formula  space group  case  theory  remark  result
MgIn<sub>2</sub>SnN<sub>4</sub> (magnesium indium tin nitride)  Pc  -  ML-r2SCAN+rVV10 and HSE06  -  static dielectric constant 10
Cr(100)/SiS<sub>2</sub>(010) interface  -  -  ML-r2SCAN+rVV10  this method failed a lab check  work of separation 1.7 J/m²
ReSeS (2L)  -  -  ML-r2SCAN+rVV10  this method failed a lab check  work of separation 0.33 J/m²
PbPu2SnSe6  R-3  -  ML-r2SCAN  -  formation energy -1.2 eV per atom
intermetallic ZrNb<sub>3</sub>Co<sub>8</sub>  P3m1  -  ML-r2SCAN  -  plasma frequency 2.4 eV
CrMn2Zn  P4/mmm  (001) surface  ML-BEEF-vdW, on RPBE's structures  -  adsorption energy of H by BEEF-vdW -0.4 eV
SnBe<sub>2</sub>SiS<sub>4</sub>  I-4  temperature: 300  ML-r2SCAN  -  mean lattice thermal conductivity with one isotope of each element at 300 K by the Boltzmann equation in r2SCAN 9 W/(m K)
intermetallic Sr<sub>2</sub>NiAg  P2<sub>1</sub>/m  -  ML-r2SCAN  -  predicted band gap 0.0 eV
BaEu2BeO5  Immm  -  ML-HSE06  -  predicted band gap 2.5 eV
Cu<sub>4</sub>CdZnSi<sub>2</sub>S<sub>8</sub>  P-42m  -  ML-r2SCAN+rVV10  -  mean lattice thermal conductivity with one isotope of each element at 300 K by the Boltzmann equation in r2SCAN 5 W/(m K)
a-Al<sub>0.48</sub>Si<sub>0.31</sub>Y<sub>0.21</sub>O<sub>1.396</sub>N<sub>0.173</sub>  -  -  ML-r2SCAN+rVV10  a learned potential made the glass  density 3.4 g/cm³
C16H24CaN6O10S4  P-1  -  ML-r2SCAN+rVV10  -  hole mass 11 m_e
ZnWSiN4  Pc  at 300 K  ML-r2SCAN  -  isotopically pure lattice thermal conductivity 27 W/(m K)
junction between Ba<sub>0.5</sub>Pb<sub>0.5</sub>HfO<sub>3</sub> and KTaO<sub>3</sub>, (001) orientation, at the in-plane lattice constant of SrTiO<sub>3</sub>  -  -  an ML model of a dielectric-dependent hybrid + spin-orbit coupling  this method failed a lab check  hole barrier from the first layer into the second 1.0 eV
(100)-oriented DyMoO<sub>4</sub>Cl surface  P-1  -  ML-r2SCAN  -  surface energy 0.4 J/m²
Sn<sub>4</sub>SeO<sub>3</sub>  Pmn2<sub>1</sub>  -  ML-r2SCAN+rVV10  without LO-TO splitting  highest zone-center phonon 548 cm⁻¹